Machine-learning estimates, not calculations

ML-predicted r²SCAN+rVV10 gives Fm-3m NdS(100) on I41/amd LuPO4(110) (remark: this method failed a lab check: work of separation) a work of interfacial separation of 0.84 J/m².
ML-predicted r²SCAN+rVV10 gives the monoclinic TaTe2 (20-1)/orthorhombic Cu3Ge (001) interface a work of interfacial separation of 0.91 J/m².
ML-predicted r²SCAN+rVV10 gives the hexagonal YGa2 (10-11)/orthorhombic ZrGeTe4 (010) interface (remark: this method failed a lab check: work of separation) a work of interfacial separation of 0.9 J/m².
ML-predicted r²SCAN+rVV10 predicts that the hexagonal ZrB2 (0001)/hexagonal CdSe (0001)A interface (remark: this method failed a lab check: work of separation) has a work of interfacial separation of 2.92 J/m².
ML-predicted r²SCAN+rVV10 predicts that Pm-3m HoRh(111) on F-43m AlAs(100) (remark: this method failed a lab check: work of separation) has a work of interfacial separation of 2.85 J/m².
ML-predicted r²SCAN+rVV10 predicts that the tetragonal Nb5Si3 (101)/tetragonal TiAl3 (112) interface has a work of interfacial separation of 3.44 J/m².
ML-predicted r²SCAN+rVV10 predicts that the orthorhombic Ir2Si (001)/CsCl-type HoMg (100) interface has a work of interfacial separation of 4.1 J/m².
ML-predicted r²SCAN+rVV10 gives a Ga (010) coating on MoSi2 (110) (molybdenum disilicide type) (remark: this method has passed no lab check, and failed one on pairs that react) a work of separation (WoS) of 2.31 J/m².
ML-predicted r²SCAN+rVV10 predicts that an Ag (001) coating on TaN (11−20) (ε-TaN structure) (remark: this method has passed no lab check, and failed one on pairs that react) has a work of separation (WoS) of 1.3 J/m².
ML-predicted r²SCAN+rVV10 gives the cubic ScPt3 (100)/tetragonal ZnF2 (110) interface (remark: this method failed a lab check: work of separation) a work of interfacial separation of 1.42 J/m².
ML-predicted r²SCAN+rVV10 predicts that Fm-3m Ag(111) on P-62m SrP(10-10) (remark: this method failed a lab check: work of separation) has a work of interfacial separation of 1.34 J/m².
ML-predicted r²SCAN+rVV10 predicts that Al3Sc(111) on ReO3(110) (rhenium trioxide structure) (remark: this method has passed no lab check, and failed one on pairs that react) has a work of separation (WoS) of 2.01 J/m².
ML-predicted r²SCAN+rVV10 predicts that the tetragonal Ta4N5 (100)/trigonal SrMg2Sb2 (0001) interface (remark: this method failed a lab check: work of separation) has a work of interfacial separation of 1.34 J/m².
ML-predicted r²SCAN+rVV10 gives the tetragonal Pd4Se (001)/B1 CdO (100) interface (remark: this method failed a lab check: work of separation) a work of interfacial separation of 1.62 J/m².
ML-predicted r²SCAN+rVV10 predicts that the cubic SrMg (110)/cubic Ta3Al2C (100) interface has a work of interfacial separation of 2.31 J/m².
ML-predicted r²SCAN+rVV10 predicts that the orthorhombic BaPd (010)/cubic FeNi3 (110) interface has a work of interfacial separation of 1.85 J/m².